Learned estimates of DFT results for real and hypothetical materials

[ML-r²SCAN+U] tetragonal Ba3Sr3CaSnO8 (space group #81) (remark: without LO-TO splitting): highest Γ-point phonon frequency = 503 cm⁻¹
[ML-HSE06] orthorhombic RbCaAsO4 (space group #63): estimated bandgap = 5.58 eV
[ML-r²SCAN+rVV10] ZnP2 (space group I4122): valence-band hole effective mass = 0.48 m0
[an ML model of the study of a defect (r²SCAN, against HSE06's band edges, with one trapped carrier's self-interaction removed)] triclinic ordered Ga0.5Al1.5Te3 (space group #1), Be-for-Al substitution (remark: further charges may be stable): mid-gap defect formation energy in the most favourable chemical-potential limit = 0.16 eV
[ML-r2SCAN] orthorhombic Tl2Pt3O4 (space group #71): bulk elastic modulus = 80 GPa
[ML-r2SCAN] rhombohedral Pr6Y5In7Pd6 (11-20) surface (space group #160): work function = 3.44 eV
[ML-r²SCAN+rVV10 with HSE06 band edges] Bi3O2S3 (space group I4/mmm), Cl on O's site (remark: further charges may be stable): ε(0/+) − Ev = 0.83 eV
[ML-r²SCAN with HSE06 band edges] monoclinic Ba2CaNpO6 (space group #14), Sn-for-Ca substitution (remark: further charges may be stable): ε(−/0) − Ev = 3.65 eV
[ML-r2SCAN] KBa4SiPO9 (space group I4/mcm): valence-band hole effective mass = 2.13 m0
[ML-r2SCAN] tetragonal YSc5Ru4 (103) surface (space group #123): work function = 3.59 eV
[ML-r²SCAN with HSE06 band edges] NiB on Cd2SeTe(001) (remark: this method failed a lab check): φBn = 0.06 eV
[ML-r²SCAN with HSE06 band edges] NbPt2 on ZnO(10-10) (remark: this method failed a lab check): φBn = -0.08 eV
[ML-r2SCAN] Rb2Ga2Sb2O7 (space group P-3m1), (11-22) surface: IP = 4.78 eV
[ML-r2SCAN] SrTi5O11 (space group Pnma): valence-band hole effective mass = 6.5 m0
[an ML model of a dielectric-dependent hybrid+SOC] BiInxLu1−xO3 (x = 0.75)/NaNbO3 interface grown on Ba0.5Sr0.5TiO3(001) (remark: this method failed a lab check): conduction band discontinuity ΔEc (positive if higher in NaNbO3) = -1.25 eV
[ML-r2SCAN] Ni(I) alloy at 750 K: ΔG_seg (bulk → GB) = -1.31 eV